# Estimates from a network trained on simulations for possibly hypothetical materials (not simulated directly)

ML-r²SCAN run on CuPdGa [No. 187] finished: states at the Fermi level = 0.289 per eV per atom
ML-r²SCAN run on Ca2HfPt7Si3 [No. 119] finished: states at the Fermi level = 0.281 per eV per atom
ML-r²SCAN run on Sr2PtZn2 [No. 12] finished: states at the Fermi level = 0.555 per eV per atom
ML-r²SCAN run on MgZr5Pb3 [P63/mcm] finished: states at the Fermi level = 0.645 per eV per atom
ML-r²SCAN run on Sr8Zr2Mg [Pmma] finished: states at the Fermi level = 0.77 per eV per atom
ML-r²SCAN run on CaLa2Sc [No. 166] finished: states at the Fermi level = 1.24 per eV per atom
ML-r²SCAN run on Ta2Hf3Zn [No. 123] finished: states at the Fermi level = 1.01 per eV per atom
ML-r²SCAN run on Ti5TaAl3 [P63/mcm] finished: states at the Fermi level = 0.75 per eV per atom
ML-r²SCAN run on Si8Ge4Pd3 [P4/m] finished: states at the Fermi level = 0.181 per eV per atom
ML-r²SCAN run on Ba6RhFe2 [No. 189] finished: states at the Fermi level = 0.72 per eV per atom
ML-r²SCAN run on Zr3Co4Al12 [No. 194] finished: states at the Fermi level = 0.241 per eV per atom
ML-r²SCAN run on SrAgIn [P63/mmc] finished: states at the Fermi level = 0.542 per eV per atom